Within ML-r²SCAN, NbMn2 in P63/mmc is found to have a bulk modulus of 110 GPa.

Within ML-r²SCAN, LaIn2 in Cmmm, orthorhombic is found to have a resistivity at 300 K of 42.5 μΩ cm.

The (001) surface of TeSe5 in C2, monoclinic was studied in ML-r2SCAN+rVV10, where its ionization potential equals 5.25 eV.

Within ML-r²SCAN, a neutral aluminum-site vacancy in Ba6BiAl(BO3)6 in R-3, rhombohedral (Al-rich chemical potentials) is found to have a defect formation energy of 11.44 eV.

A neutral oxygen-site vacancy in BaMn(BiO3)2 in R-3, rhombohedral (O-rich chemical potentials) was studied in ML-r2SCAN+rVV10, where its defect formation energy equals 2.89 eV.

Within ML-r²SCAN, MgCd3Se4 in P-43m is found to have an electronic permittivity by r2SCAN of 5.73.

a BaS(100)/CsAu(110) heterostructure was studied in ML-r2SCAN+rVV10 with HSE06 band edges, where its valence offset (film less substrate) equals -1.30 eV.

Within an ML model of the study of a defect (r2SCAN, against HSE06's band edges, with one trapped carrier's self-interaction removed), interstitial iron in calcium pyrotantalate in Fd-3m, cubic (remark: further charges may be stable) is found to have a defect's formation energy in mid-gap, under the growth that favours it of 1.79 eV.

amorphous Al0.8Ca0.2O1.4 on monolayer MoS2 was studied in ML-r2SCAN with hybrid band edges (remark: a learned potential made the glass; this method failed a lab check), where its electron barrier equals 2.79 eV.

bilayer ZrTeS was studied in ML-r2SCAN+rVV10 (remark: this method failed a lab check), where its work of separation equals 0.283 J/m².

Aluminum replacing titanium in titania in P21/c, monoclinic was studied in ML-HSE06 (remark: further charges may be stable), where its transition level above valence band (+1/0) equals 0.45 eV.

Within ML-r²SCAN, a PdGe contact to AlAs(110) is found to have an interface energy of 0.88 J/m².

A neutral Pt vacancy in Ta30Pt17Ca2 in P-4m2 (Pt-rich) was studied in ML-r²SCAN, where its defect formation energy equals 3.30 eV.

Within ML-r2SCAN+rVV10, Ca2V2O7(100) on top of MoP(10-11) (remark: this method failed a lab check) is found to have a work of separation of 1.23 J/m².

BeZrGe3O9 in P-1 was studied in ML-r²SCAN, where its electronic permittivity by r2SCAN equals 4.03.

Within ML-r²SCAN, a neutral Sr vacancy in Sr3Pd in Pnma (Sr-rich) is found to have a defect formation energy of 1.28 eV.

Within ML-r²SCAN, In4Hf3O12 in P-1, triclinic (temperature: 300) is found to have a mean lattice thermal conductivity with one isotope of each element at 300 K by the Boltzmann equation in r2SCAN of 2.92 W/(m K).

Within ML-r2SCAN+rVV10 with HSE06 band edges, a film of Ru(0001) on YAlO3(100) is found to have an electron barrier of 3.41 eV.

Within ML-r2SCAN+rVV10, a film of Ir(001) on Si-terminated La2SiO5(010) (remark: this method failed a lab check) is found to have a work of separation of 1.26 J/m².

non-crystalline Ge0.04Si0.18Te0.78 was studied in ML-HSE06 (remark: a learned potential made the glass), where its predicted gap without tail states equals 1.48 eV.

HoAl2Sb2 in R-3m, rhombohedral was studied in ML-r2SCAN+rVV10, where its bulk modulus equals 57 GPa.

Mg4MnSe5 in C2/m was studied in ML-r²SCAN, where its mean electron mass equals 0.44 electron masses.

The (011) surface of Ir4B3 in Fmm2, orthorhombic was studied in ML-r²SCAN, where its work function equals 5.19 eV.

Within ML-r2SCAN with HSE06 band edges, a TiAl contact to H-terminated diamond(111) (remark: this method failed a lab check) is found to have an electron barrier of 4.81 eV.